Surrogate-model predictions

{"formula": "4H-silicon carbide", "case": "B–Be defect pair (B_{C}–Be_{i})", "xc": "ML-HSE06 hybrid DFT", "binding energy (positive if they attract) (between neutral defects) [eV]": 2.33}
{"formula": "bixbyite In2O3", "sg": "Ia-3", "case": "Mo on In's site next to a vacancy of O", "xc": "estimated HSE06 hybrid DFT", "binding energy (positive if they attract) (Fermi level at the host's own trapped hole's level) [eV]": -1.91}
{"formula": "aluminum nitride (AlN)", "case": "Ba–Cl defect pair (Ba_{Al}–Cl_{N})", "xc": "ML-predicted HSE06 hybrid DFT", "binding energy (positive if they attract) (Ba_Al(-1) + Cl_N(+1) → Ba_Al–Cl_N(0)) [eV]": 1.22}
{"formula": "zinc-blende GaAs", "sg": "F-43m", "case": "interstitial Mn next to interstitial Na", "xc": "estimated HSE06 hybrid DFT", "binding energy (positive if they attract) (Mn_i(+1) + Na_i(+1) → Mn_i–Na_i(+2)) [eV]": -0.07}